Read every value below as a machine-learned estimate of what the stated method would give, not as a calculation or measurement. Some random noise has been added.

With the ML-predicted HSE06 functional, the neutral binding energy (referenced to the two isolated neutral defects, positive if pairing is favoured) for an extra Au atom between lattice sites next to H substituting for O in SnO2 works out to 2.29 eV.
For the pair binding energy of a complex of a single Sb atom replacing S and an extra H atom between lattice sites at nearest-neighbour separation in bulk 2H-WS2 (remark: all defects neutral), ML-predicted HSE06 yields 1.2 eV.
Modelling substitutional Pd on the B site and the Hf interstitial in adjacent positions in the zinc-blende BAs lattice with ML-predicted HSE06, one finds that the defect-pair binding energy (all species neutral, positive for attraction) is 1.7 eV.
According to ML-predicted HSE06, the binding energy (neutral pair relative to its separate neutral parts, positive if bound) for the C vacancy and the Br_C substitutional defect in adjacent positions in the 3C-SiC lattice equals 3.5 eV.
